Wherever a method is named below, the value is a machine-learned estimate of what it would give, not a calculation or measurement. Some random noise has been added.

The ML-predicted HSE06 value of the binding energy (drop in energy from two distant neutral defects to one neutral pair) for the nearest-neighbour pair of interstitial S and As substituting for Si in SiGe, ordered as zinc blende (the real alloy is random) is 0.57 eV.
ML-predicted HSE06 binding energy (separated minus paired, all defects neutral) for Mg occupying one Ge site next to substitutional vanadium on the Ge site in SiGe, ordered as zinc blende (the real alloy is random): 1.8 eV.
The work of separation (relaxed, with the impurity staying on whichever surface gives the lower energy) for Rh(001)/AlF3(10-10) (rhombohedral trifluoride structure) with Si at 0.88 monolayer coverage between film and substrate (remark: not checked against measurements), according to ML-predicted r2SCAN, is 0.02 J/m2.
The ML-predicted r2SCAN data give the segregation energy per atom (most stable interface position minus a position inside the semiconductor) for the TiRh3/Si(001) interface with C on a host lattice site (remark: an idealized interface) as -0.4 eV.
For the Mo interstitial next to substitutional Cl on the C site in C (Fd-3m), we find the ML-predicted HSE06 binding energy (drop in energy from two distant neutral defects to one neutral pair) to be about 3.15 eV.
Evaluating the defect-defect binding energy for the nearest-neighbour pair of a single Li interstitial and substitutional Bi on the Ge site in germanium (remark: all defects neutral) with ML-predicted HSE06 gives -0.12 eV.
The short answer is that the ML-predicted r2SCAN segregation energy for Os on Si(110) with interstitial Cl at the interface (remark: an idealized interface) is -1.2 eV.
For the relaxed separation work (lower of the values for leaving the impurity on the film or on the substrate) of Cd(0001) on scheelite-type BaWO4(001) with P at an areal density of 11.9 nm^-2 trapped beneath the film (remark: this method failed a lab check: a work of adhesion's change between two substrates), ML-predicted r2SCAN+rVV10 yields 0.3 J/m².
Density functional theory with ML-predicted r2SCAN+rVV10 puts the film-substrate work of separation (including relaxation, with the impurity remaining on the surface where it is more stable) for the Os(0001)-on-BeO(11-20) (wurtzite structure) interface carrying S at an areal density of 13.5 nm^-2 (remark: this method failed a lab check: a work of adhesion's change between two substrates) at 0.4 J/m².
We consider one Pt atom in an interstitial position at the interface between HfGe2 and Si(110) (remark: an idealized interface), for which the ML-predicted r2SCAN best-site segregation energy is about -2.3 eV.
Estimated neutral binding energy (referenced to the two isolated neutral defects, positive if pairing is favoured) for one C atom in place of a host O atom next to the Al_i defect in SnO2 (ML-predicted HSE06): 2.52 eV.
With the ML-predicted r2SCAN functional, the dopant segregation energy (positive if the dopant prefers the semiconductor interior to every interface site) for a single Au interstitial at the interface between Y5Ge3 and Si(111) (remark: an idealized interface) works out to about -3.01 eV.
Q: What is the ML-predicted r2SCAN dopant segregation energy for an extra Sc atom between lattice sites at the junction of RhGa (relaxed from COD 1540930) and SiGe(110) (remark: an idealized interface)? A: -2.8 eV.
Entry for the nearest-neighbour configuration of a single Pt interstitial and F at an interstitial site in α-quartz SiO2: ML-predicted HSE06 binding energy (neutral pair relative to its separate neutral parts, positive if bound) = about 5.1 eV.
Density functional theory with ML-predicted HSE06 puts the binding energy (drop in energy from two distant neutral defects to one neutral pair) for the 1NN complex of an interstitial Fe atom with the Nb interstitial in Ge at about 1.83 eV.
Q: What is the ML-predicted r2SCAN+rVV10 relaxed work of separation (cost per unit area of detaching the film, with the impurity on the more favourable face) for an overlayer of Ir(111) on In2O3(0001) (corundum structure) with 10.2 atoms/nm² of F at the buried interface (remark: this method failed a lab check: a work of adhesion's change between two substrates)? A: 1.29 J/m².
We consider the Al(001)-on-rock salt-type LiF(001) interface carrying Al at a dose of 1.1e15 cm^-2 (remark: this method failed a lab check: a work of adhesion's change between two substrates), for which the ML-predicted r2SCAN+rVV10 relaxed work of separation is 0.1 J/m².
For the work of separation after relaxation of the CuZn(110)-on-molybdenum disilicide-type WSi2(001) interface carrying B at 9.7 atoms per nm² (remark: not checked against measurements), ML-predicted r2SCAN yields about 1.8 J/m2.
